Machine-learning estimates, not calculations

{"formula": "α-Al2O3", "case": "Sn-on-Al substitution and a vacancy on the Al sublattice side by side", "xc": "ML-estimated HSE06", "charge-conserving binding energy for Sn_Al(+1) + v_Al(0) → Sn_Al–v_Al(+1) [eV]": 0.79}
{"formula": "C", "sg": "Fd-3m", "case": "As in place of one C atom next to In substituting for C", "xc": "ML-estimated HSE06", "pair binding energy (As_C(+1) + In_C(+1) → As_C–In_C(+2)) [eV]": -0.5}
{"formula": "monoclinic ZrO2", "case": "nearest-neighbour pair of La occupying one Zr site and an extra Co atom between lattice sites", "xc": "ML-predicted HSE06", "energy released by the reaction La_Zr(-1) + Co_i(-1) → La_Zr–Co_i(-2) [eV]": 0.21}
{"formula": "ceria (CeO2)", "case": "Si on Ce's site next to interstitial Cu", "xc": "ML-estimated HSE06", "fixed-charge binding energy for Si_Ce(0) + Cu_i(+1) → Si_Ce–Cu_i(+1) [eV]": 1.08}
{"formula": "wurtzite AlN", "case": "S on N's site next to interstitial C", "xc": "surrogate HSE06", "binding energy of the +5 complex [eV]": -2.18}
{"formula": "rhombohedral LaAlO3", "case": "interstitial Co and C occupying one O site side by side", "xc": "ML-predicted HSE06", "stabilization energy of the pair in C_O(+2) + Co_i(+1) → C_O–Co_i(+3) [eV]": 0.97}
{"formula": "polar orthorhombic HfO2", "case": "La_Hf-S_O pair", "xc": "estimated HSE06", "binding energy (positive if they attract) (Fermi level at mid-gap) [eV]": 0.25}
{"formula": "wurtzite GaN", "case": "In_Ga-Co_i pair", "xc": "ML-predicted HSE06", "binding energy of the neutral pair [eV]": 0.05}
{"formula": "zinc-blende AlAs", "case": "nearest-neighbour pair of a single N interstitial and the Sc-on-Al substitution", "xc": "estimated HSE06", "energy released by the reaction Sc_Al(0) + N_i(0) → Sc_Al–N_i(0) [eV]": 0.34}
{"formula": "rutile SnO2", "case": "Ga on Sn's site next to Ti on Sn's site", "xc": "ML-predicted HSE06", "binding energy (positive if they attract) (Ga_Sn(+1) + Ti_Sn(0) → Ga_Sn–Ti_Sn(+1)) [eV]": 0.45}
{"formula": "zinc-blende CdTe", "case": "first-neighbour pair formed by the Li-on-Cd substitution and the N interstitial", "xc": "ML-predicted HSE06", "fixed-charge binding energy for Li_Cd(-1) + N_i(-1) → Li_Cd–N_i(-2) [eV]": -0.19}
{"formula": "bixbyite In2O3", "case": "substitutional Mn on the In site as a nearest neighbour of N at a site normally held by O", "xc": "ML-estimated HSE06", "energy gain upon Mn_In(0) + N_O(-1) → Mn_In–N_O(-1) [eV]": 0.15}
{"formula": "MgO", "sg": "Fm-3m", "case": "Zn_Mg-V_Mg complex", "xc": "estimated HSE06", "binding energy (positive if they attract) (Zn_Mg(0) + v_Mg(-1) → Zn_Mg–v_Mg(-1)) [eV]": 0.86}
{"formula": "hafnon, HfSiO4", "case": "Cu substituting for Hf and the Hf vacancy side by side", "xc": "ML-estimated HSE06", "charge-neutral pair binding energy [eV]": 1.44}
{"formula": "β-Ga2O3", "sg": "C2/m", "case": "single Ge atom replacing Ga next to one Zn atom in place of a host Ga atom", "xc": "ML-predicted HSE06", "charge-neutral pair binding energy [eV]": 3.72}
{"formula": "diamond cubic Si", "case": "one Cr atom in an interstitial position in the first coordination shell of the Li_i defect", "xc": "ML-HSE06", "complex binding energy, Cr_i(+1) + Li_i(+1) → Cr_i–Li_i(+2) [eV]": -0.17}
{"formula": "InGaZnO4", "sg": "P2/m", "case": "single Sc atom replacing Ga next to substitutional Si on the In site, an ordered alloy", "xc": "surrogate HSE06", "neutral-state association energy [eV]": 0.17}
{"formula": "β-Si3N4", "sg": "P63/m", "case": "complex of substitutional C on the N sublattice and Zr replacing a Si atom", "xc": "estimated HSE06", "binding energy of the pair in charge state 0 [eV]": -0.44}
{"formula": "cubic GaAs", "case": "silicon atom occupying an arsenic site beside manganese replacing a gallium atom", "xc": "ML-estimated HSE06", "defect-pair binding energy for Mn_Ga(-1) + Si_As(-1) → Mn_Ga–Si_As(-2) [eV]": -0.44}
{"formula": "alpha-quartz SiO2", "sg": "P3221", "case": "nearest-neighbor pair of an extra, interstitial K atom and an extra, interstitial Cu atom", "xc": "ML-predicted HSE06", "fixed-charge binding energy (q = +3) [eV]": -1.35}
{"formula": "h-BN", "case": "K substituting for B with one B atom in place of a host N atom as its nearest neighbour", "xc": "ML-HSE06", "binding energy for B_N(0) + K_B(-1) → B_N–K_B(-1) [eV]": 3.05}
{"formula": "zinc-blende SiGe", "sg": "F-43m", "case": "B_Ge-P_Ge pair, an ordered alloy", "xc": "ML-predicted HSE06", "energy gain upon B_Ge(-1) + P_Ge(+1) → B_Ge–P_Ge(0) [eV]": 0.2}
{"formula": "CaF2", "sg": "Fm-3m", "case": "interstitial Cr next to interstitial Li", "xc": "ML-HSE06", "energy gain upon Cr_i(+2) + Li_i(+1) → Cr_i–Li_i(+3) [eV]": -0.7}
{"formula": "HfZrO4", "sg": "Pc", "case": "complex of Li on the Hf site and a Sr atom occupying a Hf site, an ordered alloy", "xc": "estimated HSE06", "defect-pair binding energy for Li_Hf(-3) + Sr_Hf(-2) → Li_Hf–Sr_Hf(-5) [eV]": -0.64}
{"formula": "diamond-cubic Ge", "sg": "Fd-3m", "case": "In on Ge's site next to interstitial C", "xc": "ML-HSE06", "binding energy (positive if they attract) (Fermi level at mid-gap) [eV]": 0.55}
{"formula": "3C-SiC", "case": "complex of substitutional Al on the Si sublattice and substitutional Cl on the C sublattice", "xc": "ML-predicted HSE06", "complex binding energy for total charge +2 [eV]": 2.11}
{"formula": "cubic Sc2O3", "sg": "Ia-3", "case": "La_Sc-Mo_Sc complex", "xc": "surrogate HSE06", "binding energy associated with La_Sc(0) + Mo_Sc(-2) → La_Sc–Mo_Sc(-2) [eV]": 0.42}
{"formula": "rutile GeO2", "case": "interstitial Na atom adjacent to P substituting for Ge", "xc": "ML-predicted HSE06", "stabilization energy of the pair in P_Ge(+1) + Na_i(+1) → P_Ge–Na_i(+2) [eV]": -0.22}
{"formula": "Si2N2O", "sg": "Cmc21", "case": "Li_i interstitial beside Zr on the Si site", "xc": "estimated HSE06", "defect-pair binding energy for Zr_Si(0) + Li_i(+1) → Zr_Si–Li_i(+1) [eV]": 0.35}
{"formula": "tetragonal SrTiO3", "case": "Y substituting for Sr beside substitutional As on the O sublattice", "xc": "ML-HSE06", "binding energy for E_F pinned at the host's own trapped hole's level [eV]": -0.06}
{"formula": "zinc-blende GaSb", "case": "Cu at a site normally held by Ga paired with an extra C atom between lattice sites at nearest-neighbour distance", "xc": "ML-HSE06", "neutral binding energy [eV]": 1.14}
{"formula": "wurtzite ZnO", "case": "Ga on Zn's site next to interstitial Li", "xc": "ML-HSE06", "energy gain upon Ga_Zn(+1) + Li_i(+1) → Ga_Zn–Li_i(+2) [eV]": -0.56}